Surrogate-model predictions

ML-HSE06 gives calcium at a silicon site paired with zinc on the silicon site in sinoite (Si2N2O) (remark: shallow levels aren't counted) a +1/0 thermodynamic level (from VBM) of 0.56 eV.
estimated HSE06 predicts that Cl_int [-1] in Ge (diamond-cubic) has a diffusion barrier of 1.24 eV.
ML-HSE06 predicts that C on the B sublattice paired with a single Sc atom replacing B at nearest-neighbour distance in hexagonal BN has a complex binding energy, C_B(0) + Sc_B(0) → C_B–Sc_B(0) of 0.72 eV.
ML-estimated HSE06 gives a complex of Li at a Si site and a H atom at an interstitial site in α-quartz SiO2 an association energy for Li_Si(+1) + H_i(+1) → Li_Si–H_i(+2) of 0.8 eV.
estimated r2SCAN gives interstitial Bi, q = +1 in zircon, ZrSiO4 a long-range migration barrier of 0.34 eV.
ML-estimated HSE06 gives a complex of an extra Ni atom between lattice sites and the N_O substitutional defect at nearest-neighbour separation in wurtzite BeO (remark: shallow levels aren't counted) a location of ε(+1/0) above the valence band edge of 4.3 eV.
ML-predicted r2SCAN predicts that C migration by the vacancy mechanism in TiSi2 [Fddd] (C54, on Si's site, paired with a vacancy of Si) has a migration barrier of 1.03 eV.
estimated r2SCAN predicts that W_i(+3) in GeO2 (α-quartz) has a kinetic barrier to long-range diffusion of 1.4 eV.
estimated HSE06 gives F interstitial carrying total charge +1 in MoS2 [P63/mmc] (bulk 2H) a migration barrier of 1.58 eV.
ML-HSE06 gives the 1NN complex of one Nb atom in place of a host Hf atom with F at an interstitial site in monoclinic HfO2 [P21/c] a binding energy (positive if they attract) (Nb_Hf(-1) + F_i(-1) → Nb_Hf–F_i(-2)) of -0.03 eV.
ML-predicted HSE06 predicts that a nearest-neighbor pair of In substituting for B and a Cl atom occupying an As site in cubic BAs has a complex binding energy for total charge 0 of 0.98 eV.
ML-HSE06 gives Sb on the Si sublattice with an interstitial F atom as its nearest neighbour in zinc-blende SiGe (an ordered alloy) a binding energy (positive if they attract) (between neutral defects) of 1.5 eV.
ML-predicted HSE06 gives a complex of La on the O site and a Cr_i interstitial in rhombohedral LaAlO3 [R-3c] (remark: shallow levels aren't counted) a E_C − ε(+1/0) of 1.21 eV.
ML-r2SCAN predicts that the +2 state of Se(O) diffusing via V(O) in Y3Al5O12 [Ia-3d] (garnet) has a long-range migration barrier of 2.15 eV.
ML-HSE06 gives Lu occupying one In site in the first coordination shell of substitutional Al on the In site in bixbyite In2O3 [Ia-3] an equilibrium binding energy at the conduction band's bottom of 0.02 eV.
ML-estimated HSE06 predicts that the Bi_Si-Pd_Si complex in silicon has a binding energy (attraction positive) for Bi_Si(+1) + Pd_Si(-1) → Bi_Si–Pd_Si(0) of 0.57 eV.
ML-estimated HSE06 gives a nearest-neighbor pair of Ba substituting for Zr and Ag replacing a Zr atom in monoclinic ZrO2 (remark: shallow levels aren't counted) a 0/-1 ionization level above the VBM of 0.86 eV.
ML-predicted HSE06 predicts that S on C's site next to interstitial Cl in 4H-SiC [P63mc] has a binding energy (positive if they attract) (between neutral defects) of 2 eV.
ML-predicted HSE06 predicts that Cl replacing an O atom paired with substitutional Te on the O sublattice in ceria (CeO2) [Fm-3m] has an energy lowering upon pairing, Cl_O(+1) + Te_O(+4) → Cl_O–Te_O(+5) of 0.22 eV.
estimated HSE06 gives Br on interstitial sites [+3] in rutile TiO2 a migration energy of 1.17 eV.
estimated HSE06 gives a complex of Mo at a W site and a Sr atom occupying a W site in 2H-WS2 (remark: shallow levels aren't counted) a ε(0/-1) above the valence band maximum of 0.43 eV.
estimated r2SCAN predicts that tungsten migration by the interstitial mechanism in GaP [F-43m] (zinc-blende, charge +3) has a kinetic barrier to long-range diffusion of 1.53 eV.
ML-predicted HSE06 gives the Zr_Ca substitutional defect and the F interstitial side by side in CaF2 [Fm-3m] a E_B (neutral) of 6.58 eV.
ML-predicted HSE06 predicts that the In_Al-Mg_Al pair in wurtzite AlN (remark: shallow levels aren't counted) has a location of ε(0/-1) above the valence band edge of 0.73 eV.
surrogate HSE06 predicts that the nearest-neighbour configuration of C occupying one Te site and the Ta-on-Cd substitution in zinc-blende CdTe (remark: shallow levels aren't counted) has a transition level above valence band (+1/-1) of 0.24 eV.
ML-estimated HSE06 gives Si at a site normally held by Zr immediately neighbouring Sr on the Zr sublattice in HfZrO4 [Pc] (an ordered alloy) a neutral binding energy of 1.55 eV.
ML-estimated HSE06 gives substitutional Sb on the Ga site with the N vacancy as its nearest neighbour in wurtzite GaN a Fermi-level-dependent binding energy at the conduction band's bottom of 2.55 eV.
ML-predicted r2SCAN gives Au on interstitial sites in the +2 charge state in hafnon, HfSiO4 a migration energy of 0.51 eV.
estimated r2SCAN gives Pd migration by the interstitial mechanism in ZnS [F-43m] (zinc-blende, charge +2) a hopping barrier for long-range diffusion of 0.69 eV.
ML-estimated HSE06 predicts that the F_O-Li_i pair in α-Al2O3 has a complex binding energy, F_O(-1) + Li_i(+1) → F_O–Li_i(0) of 1.44 eV.
ML-HSE06 predicts that Cl on Se's site next to Mg on Zn's site in zinc-blende ZnSe has a binding energy (positive if they attract) (Cl_Se(+1) + Mg_Zn(0) → Cl_Se–Mg_Zn(+1)) of 0.25 eV.
estimated r2SCAN gives tungsten migration by the interstitial mechanism in InP [F-43m] (zinc-blende, charge +2) an energy barrier for diffusion (excluding formation) of 1.36 eV.